Learned estimates of DFT results for real and hypothetical materials (not simulated directly).

ML-HSE06 + spin-orbit coupling gives an Al0.1875In0.8125As/GaSb0.6875As0.3125 heterostructure, (110) orientation, at the in-plane lattice constant of GaSb (remark: this method failed a lab check) a hole barrier from the first layer into the second of -0.57 eV.
ML-HSE06 + spin-orbit coupling predicts that an In0.25Ga0.75As0.75Sb0.25/AlAs heterostructure, (110) orientation, at the in-plane lattice constant of GaAs (remark: this method failed a lab check) has a hole barrier from the first layer into the second of 1.11 eV.
ML-HSE06 + spin-orbit coupling gives an AlSb/Ga0.125In0.875P heterostructure, (001) orientation, at the in-plane lattice constant of InAs (remark: this method failed a lab check) a hole barrier from the first layer into the second of 0.44 eV.
ML-HSE06 + spin-orbit coupling gives an In0.125Al0.125Ga0.75As0.375P0.625/InP heterostructure, (001) orientation, at the in-plane lattice constant of InAs (remark: this method failed a lab check) a hole barrier from the first layer into the second of 0.40 eV.